formula	functional	segregation free energy at grain boundaries (ΔF_seg) [eV]
Be in Al at 500 K	ML-r2SCAN	-0.38